According to ML-r2SCAN+rVV10, Ba₈Cu₃Sb₃Pd₇ (space group R3̄m, No. 166) has a sound velocity v_T (shear mode) of 1.65 km/s. According to ML-r2SCAN meta-GGA, In₃Te₂ (space group P3̄m1, No. 164) has a sound velocity v_T (shear mode) of 1.35 km/s. According to ML-r2SCAN+rVV10, La₁₀GeSbTe₈C₃ (space group I4̄, No. 82) has a sound velocity v_T (shear mode) of 2.29 km/s. According to ML-r2SCAN+U, TiMoF₆ (space group C2/m, No. 12) has a sound velocity v_T (shear mode) of 2.41 km/s. At the ML-r2SCAN meta-GGA level, MgPt₃In₂ (space group Cmmm, No. 65) shows a sound velocity v_T (shear mode) of 2.03 km/s. According to ML-r2SCAN meta-GGA, Rh₂ZrSn (space group Fm3̄m, No. 225) has a sound velocity v_T (shear mode) of 1.78 km/s. According to ML-r2SCAN+U, V4Se3O17 (space group P1) has a sound velocity v_T (shear mode) of 3.06 km/s. At the ML-r2SCAN+rVV10 level, NbSi₂P₄ (space group P6₃/mmc, No. 194) shows a sound velocity v_T (shear mode) of 3.01 km/s. According to ML-r2SCAN+U, SrY₆CrMo₃O₂₂ (space group I4₁/amd, No. 141) has a sound velocity v_T (shear mode) of 3.06 km/s. According to ML-r2SCAN meta-GGA, Ba2Ra3H10 (space group P-1) has a sound velocity v_T (shear mode) of 1.86 km/s. According to ML-r2SCAN+rVV10, CHBaP₄O (space group P2₁/c, No. 14) has a sound velocity v_T (shear mode) of 2.52 km/s. At the ML-r2SCAN meta-GGA level, Rb₂Lu₂(SeO₃)₃F₂ (space group Cm, No. 8) shows a sound velocity v_T (shear mode) of 2.18 km/s. According to ML-r2SCAN meta-GGA, ScZnGa₄ (space group Cmcm, No. 63) has a sound velocity v_T (shear mode) of 2.05 km/s. According to ML-r2SCAN meta-GGA, Mg₄CN₂ (space group Cmcm, No. 63) has a sound velocity v_T (shear mode) of 4.86 km/s. According to ML-r2SCAN meta-GGA, CaZn3HgSe5 (space group P21212) has a sound velocity v_T (shear mode) of 1.85 km/s. According to ML-r2SCAN meta-GGA, Sr₂MgPd₄Sn₃ (space group P4̄m2, No. 115) has a sound velocity v_T (shear mode) of 1.55 km/s. At the ML-r2SCAN meta-GGA level, CdHAsO₃ (space group R3̄, No. 148) shows a sound velocity v_T (shear mode) of 1.84 km/s. According to ML-r2SCAN+rVV10, Ag2CdGeTe3Se (space group Cm) has a sound velocity v_T (shear mode) of 1.49 km/s. At the ML-r2SCAN meta-GGA level, BeH₂ (space group Pc, No. 7) shows a sound velocity v_T (shear mode) of 4.77 km/s. At the ML-r2SCAN meta-GGA level, MnAl (space group P4/mmm, No. 123) shows a sound velocity v_T (shear mode) of 4.11 km/s. According to ML-r2SCAN meta-GGA, Nb8V2W (space group C2/m) has a sound velocity v_T (shear mode) of 2.18 km/s. According to ML-r2SCAN meta-GGA, CaRu₂ (space group P6₃/mmc, No. 194) has a sound velocity v_T (shear mode) of 2.36 km/s. According to ML-r2SCAN meta-GGA, Na4Re3TcO16 (space group P63mc) has a sound velocity v_T (shear mode) of 1.78 km/s. At the ML-r2SCAN meta-GGA level, HfYInBa (space group P4mm, No. 99) shows a sound velocity v_T (shear mode) of 1.85 km/s. According to ML-r2SCAN meta-GGA, Pb₂TeGeO₆ (space group R3, No. 146) has a sound velocity v_T (shear mode) of 1.87 km/s. According to ML-r2SCAN+rVV10, LaGaO (space group Pmma, No. 51) has a sound velocity v_T (shear mode) of 2.37 km/s. According to ML-r2SCAN meta-GGA, VRhGa₂ (space group P3̄m1, No. 164) has a sound velocity v_T (shear mode) of 2.63 km/s. According to ML-r2SCAN meta-GGA, Ba₃RhZn₂ (space group Pnma, No. 62) has a sound velocity v_T (shear mode) of 1.26 km/s. At the ML-r2SCAN meta-GGA level, Rb₃Ba₂₁Ca₇Ag₈Te (space group Cm, No. 8) shows a sound velocity v_T (shear mode) of 1.26 km/s. According to ML-r2SCAN meta-GGA, Ca3ScPt4 (space group P4/mmm) has a sound velocity v_T (shear mode) of 1.86 km/s. According to ML-r2SCAN+rVV10, In₁₂SbAs₉N₂ (space group P4̄3m, No. 215) has a sound velocity v_T (shear mode) of 2.24 km/s. According to ML-r2SCAN meta-GGA, YIn₂Cu₂Mo₂Ir₄ (space group I4/mmm, No. 139) has a sound velocity v_T (shear mode) of 2.36 km/s.